Surrogate-model predictions for materials that may not exist

According to ML-HSE06, the TlCuHfS3(101) surface (Pnma, #62) (from the bulk band edges) has an ionization potential (IP) of 5.1 eV.
At the ML-HSE06 level, the Al2Fe5O10(11-22) surface (P312, #149) (from the bulk band edges) shows an ionization potential (IP) of 6.1 eV.
According to ML-HSE06, the (120) surface of MgGa2O4 (Pna21) (from the bulk band edges) has an ionization potential (IP) of 8.2 eV.
According to ML-HSE06, the Sr2SiO3Cl2(100) surface (I4/m, #87) (from the bulk band edges) has an ionization potential (IP) of 6.7 eV.
According to ML-r2SCAN, the YGaOS2(110) surface (Pbcm, #57) (from the bulk band edges) has an ionization potential (IP) of 6.4 eV.
According to ML-r2SCAN, the Ba2Sr4Cu3As3O3(001) surface (C2/m, #12) (from the bulk band edges) has an ionization potential (IP) of 1.8 eV.
According to ML-r2SCAN, the (130) surface of NaIO2F2 (Cmcm) (from the bulk band edges) has an ionization potential (IP) of 7.7 eV.
According to ML-HSE06, the (2-10) surface of MgSi2Se5 (P1) (from the bulk band edges) has an ionization potential (IP) of 6.7 eV.
According to ML-HSE06, the (20-1) surface of NaGaSi2O6 (C2/c) (from the bulk band edges) has an ionization potential (IP) of 8.8 eV.
At the ML-HSE06 level, the NaSbF6(331) surface (Fm-3m, #225) (from the bulk band edges) shows an ionization potential (IP) of 11.8 eV.
According to ML-r2SCAN+U, the CsK2PuO5(101) surface (Immm, #71) (from the bulk band edges) has an ionization potential (IP) of 4.1 eV.
According to ML-r2SCAN, the SrWO4(010) surface (P2/c, #13) (from the bulk band edges) has an ionization potential (IP) of 7.4 eV.
At the ML-r2SCAN+rVV10 level, the Na3Cr2NpSe6(311) surface (C2/m, #12) (from the bulk band edges) shows an ionization potential (IP) of 4.4 eV.
According to ML-r2SCAN, the Cd2Yb(FeO3)2Cl(101) surface (P2_1/m, #11) (from the bulk band edges) has an ionization potential (IP) of 5.8 eV.
According to ML-r2SCAN, the CaZrSiO5(11-2) surface (C2/c, #15) (from the bulk band edges) has an ionization potential (IP) of 7.5 eV.
According to ML-r2SCAN, the (111) surface of YO2 (Pa-3) (from the bulk band edges) has an ionization potential (IP) of 5.9 eV.
At the ML-HSE06 level, the (101) surface of BaSrSbF (P4/nmm) (from the bulk band edges) shows an ionization potential (IP) of 3.1 eV.
At the ML-r2SCAN level, the SnP2S7(1-10) surface (P-1, #2) (from the bulk band edges) shows an ionization potential (IP) of 6.5 eV.
At the ML-r2SCAN level, the SrCu2S2(107) surface (I4/mmm, #139) (from the bulk band edges) shows an ionization potential (IP) of 3.9 eV.
At the ML-r2SCAN level, the Y2MoO6(110) surface (P4_2/mnm, #136) (from the bulk band edges) shows an ionization potential (IP) of 6.9 eV.
At the ML-HSE06 level, the (110) surface of ZnCdCo4O4F12 (Pmc21) (from the bulk band edges) shows an ionization potential (IP) of 9.1 eV.
According to ML-HSE06, the Be2PN3(100) surface (Cmc2_1, #36) (from the bulk band edges) has an ionization potential (IP) of 7.3 eV.
According to ML-HSE06, the SrV3O8(20-1) surface (C2/m, #12) (from the bulk band edges) has an ionization potential (IP) of 8.0 eV.
According to ML-r2SCAN, the Na2KRh(CN)6(010) surface (P2_1/c, #14) (from the bulk band edges) has an ionization potential (IP) of 8.2 eV.